Approximate values from a learned model

TiZrB (titanium zirconium boride) in P3̄m1, no. 164; ML-r2SCAN; estimated Eg: 0.00 eV
AcP (actinium phosphide) in R3̄m, no. 166; ML-r2SCAN; r2SCAN electronic dielectric constant: 12.1
LaTiAu₂P (lanthanum titanium gold phosphide) in I4̄m2, no. 119; ML-r2SCAN; K0: 106 GPa
Sr₃Zr₂Ti₁₂Zn₂O₃₃ in P3̄1m, no. 162; ML-PBE0 (remark: without LO-TO splitting); highest optical phonon frequency at Γ: 804 1/cm
As2O5 in Imm2; ML-HSE06; high-frequency dielectric constant: 3.20
Na3V(SO4)3 in P1; ML-r²SCAN+rVV10; estimated Eg: 1.06 eV
ScRh2Ga in P4/mmm; ML-r2SCAN; estimated Eg: 0.00 eV
NaTmS₂(101̄4) [R3̄m]/NdSF(001) [P4/nmm] junction; ML-r²SCAN+rVV10 with HSE06 band edges (remark: 4f levels left out); valence band offset ΔEv (positive if lower in NdSF): 0.28 eV
Na₃MgH₅ (sodium magnesium hydride) in I4/mcm, no. 140; ML-r2SCAN; estimated Eg: 3.89 eV
ordered GaSb₀.₇₅As₀.₂₅ in Pmn2₁, no. 31, Se_As defect; ML-HSE06 (remark: further charges may be stable); (+/0) defect level above the top of the valence band: 0.74 eV
ordered Hf₀.₅Zr₀.₅In in P4/mmm, no. 123, single In ↔ Zr site swap, charge: 0; ML-r²SCAN+rVV10; antisite pair formation energy (nearby sites): 1.53 eV
a-Ta₀.₅₅Si₀.₃₉La₀.₀₆O₂.₂₄₅; ML-r²SCAN+rVV10 (remark: a learned potential made the glass); elastic modulus: 75 GPa